Machine-learning estimates (not calculations):

Within ML-r²SCAN, Au2Ga on AlN(000-1) is found to have an interface energy of 1.3 J/m².

Within ML-r²SCAN, Pd3Pb on SiGe(001) is found to have an interface energy of -0.4 J/m².

the TaRh₃/zinc oxide (0001) contact was studied in ML-r²SCAN, where its interface energy equals 1.1 J/m².

RuGa on CdS(000-1) was studied in ML-r²SCAN, where its interface energy equals 0.6 J/m².

Within ML-r²SCAN, the ZrVSi/gallium antimonide (110) contact is found to have an interface energy of 0.6 J/m².

Yb3Ge5 on Si(001) was studied in ML-r²SCAN, where its interface energy equals 0.8 J/m².

ScSi on InGaAs2(110) was studied in ML-r²SCAN, where its interface energy equals -0.2 J/m².

the VNi₂Ga/germanium(111) contact was studied in ML-r²SCAN, where its interface energy equals 0.4 J/m².

the dititanium nitride/Cd₂SeTe(001) contact was studied in ML-r²SCAN, where its interface energy equals 0.5 J/m².

Within ML-r²SCAN, the YPt₃/CdZnTe₂(001) contact is found to have an interface energy of 0.4 J/m².

Within ML-r²SCAN, the TaRu/gallium nitride (0001̄) contact is found to have an interface energy of 0.9 J/m².

Within ML-r²SCAN, the TiRe/germanium(110) contact is found to have an interface energy of 0.4 J/m².

LaPt2 on α-Ga2O3(0001) was studied in ML-r²SCAN, where its interface energy equals -1.2 J/m².

Within ML-r²SCAN, the zirconium digermanide/α-Ga₂O₃(0001) contact is found to have an interface energy of -2.4 J/m².

the ZrGa₂/gallium antimonide (001) contact was studied in ML-r²SCAN, where its interface energy equals 0.9 J/m².

Within ML-r²SCAN, the TiPt₈/4H-SiC(0001̄) contact is found to have an interface energy of 0.1 J/m².

Within ML-r²SCAN, the YCu₅/gallium arsenide (001) contact is found to have an interface energy of 0.1 J/m².

the AuCu₃/cadmium selenide (0001) contact was studied in ML-r²SCAN, where its interface energy equals 0.8 J/m².

the YZn₃/AlGaAs₂(001) contact was studied in ML-r²SCAN, where its interface energy equals -0.1 J/m².

Within ML-r²SCAN, TiNi3 on ZnO(000-1) is found to have an interface energy of -0.5 J/m².

the HfGe/cadmium selenide (0001) contact was studied in ML-r²SCAN, where its interface energy equals -0.2 J/m².

Within ML-r²SCAN, the scandium dodecaboride/InGaP₂(001) contact is found to have an interface energy of 1.3 J/m².

PtTe on c-BN(001) was studied in ML-r²SCAN, where its interface energy equals 4.3 J/m².

the hafnium monosilicide/aluminum nitride (101̄0) contact was studied in ML-r²SCAN, where its interface energy equals 2.3 J/m².

NiGa on ZnTe(110) was studied in ML-r²SCAN, where its interface energy equals 1.1 J/m².

the Ca₂In/3C-SiC(001) contact was studied in ML-r²SCAN, where its interface energy equals 1.5 J/m².

Within ML-r²SCAN, the LaRh₂/In₂AsP(110) contact is found to have an interface energy of -0.4 J/m².

Within ML-r²SCAN, Pd3B on ZnS(001) is found to have an interface energy of 1.0 J/m².

Within ML-r²SCAN, the dizirconium silicide/cadmium selenide (0001̄) contact is found to have an interface energy of -0.3 J/m².

Within ML-r²SCAN, the Ti₂Pd₃/germanium(110) contact is found to have an interface energy of 0.2 J/m².

PtBi2 on AlGaN2(000-1) was studied in ML-r²SCAN, where its interface energy equals 2.2 J/m².

Within ML-r²SCAN, Pt2Ge on CdS(10-10) is found to have an interface energy of 0.9 J/m².